{"compound": "AlIn3P4", "space_group": "I-42m", "method": "ML-r²SCAN", "longitudinal wave velocity [km s⁻¹]": 5.42}
{"compound": "HgCu2SiSe3S", "space_group": "Cm", "method": "ML-r²SCAN", "longitudinal wave velocity [km s⁻¹]": 4.13}
{"compound": "GaIrRh", "space_group": "P2_1/m", "method": "ML-r²SCAN", "longitudinal wave velocity [km s⁻¹]": 5.19}
{"compound": "La2Ce17N3", "space_group": "R-3m", "method": "ML-r²SCAN", "longitudinal wave velocity [km s⁻¹]": 3.11}
{"compound": "Pm4TeAl", "space_group": "P4/mmm", "method": "ML-r²SCAN", "longitudinal wave velocity [km s⁻¹]": 3.66}
{"compound": "Co5Y8", "space_group": "P2_1/c", "method": "ML-r²SCAN", "longitudinal wave velocity [km s⁻¹]": 3.87}
{"compound": "Sc4Rh2PtIn", "space_group": "R-3m", "method": "ML-r²SCAN", "longitudinal wave velocity [km s⁻¹]": 4.70}
{"compound": "Be5Ni3Co", "space_group": "P-31m", "method": "ML-r²SCAN", "longitudinal wave velocity [km s⁻¹]": 7.67}
{"compound": "Ni2NbTaZr5B3", "space_group": "R3m", "method": "ML-r²SCAN", "longitudinal wave velocity [km s⁻¹]": 5.72}
{"compound": "RhNiAs", "space_group": "R-3", "method": "ML-r²SCAN", "longitudinal wave velocity [km s⁻¹]": 5.30}
{"compound": "Lu8Al3In16Ga9", "space_group": "I4/mmm", "method": "ML-r²SCAN", "longitudinal wave velocity [km s⁻¹]": 3.61}
{"compound": "Ga2AgSr2", "space_group": "C2/m", "method": "ML-r²SCAN", "longitudinal wave velocity [km s⁻¹]": 3.53}
{"compound": "Ga4Y3Ba2", "space_group": "P-3m1", "method": "ML-r²SCAN", "longitudinal wave velocity [km s⁻¹]": 3.50}
{"compound": "Mg2NiCa2", "space_group": "P4/mbm", "method": "ML-r²SCAN", "longitudinal wave velocity [km s⁻¹]": 4.93}
{"compound": "PuSc3Ta2Ge3Ru9", "space_group": "P4/mmm", "method": "ML-r²SCAN", "longitudinal wave velocity [km s⁻¹]": 5.51}
{"compound": "InPt2Pd2", "space_group": "C2/c", "method": "ML-r²SCAN", "longitudinal wave velocity [km s⁻¹]": 4.12}
{"compound": "ZnNi3V2", "space_group": "P4/mmm", "method": "ML-r²SCAN", "longitudinal wave velocity [km s⁻¹]": 6.04}
{"compound": "Pt3TeBi2", "space_group": "P1", "method": "ML-r²SCAN", "longitudinal wave velocity [km s⁻¹]": 2.98}
{"compound": "PtTbGe2", "space_group": "Immm", "method": "ML-r²SCAN", "longitudinal wave velocity [km s⁻¹]": 4.32}
{"compound": "Au2Ir2InAl4Mg9", "space_group": "P-6m2", "method": "ML-r²SCAN", "longitudinal wave velocity [km s⁻¹]": 4.84}
{"compound": "ReNa5Se6", "space_group": "C2/m", "method": "ML-r²SCAN", "longitudinal wave velocity [km s⁻¹]": 3.23}
{"compound": "Sr3Er", "space_group": "Pm-3m", "method": "ML-r²SCAN", "longitudinal wave velocity [km s⁻¹]": 2.71}
{"compound": "SnIrEr", "space_group": "Pnma", "method": "ML-r²SCAN", "longitudinal wave velocity [km s⁻¹]": 3.81}
{"compound": "Sr4Po3", "space_group": "C2/m", "method": "ML-r2SCAN+rVV10", "longitudinal wave velocity [km s⁻¹]": 2.82}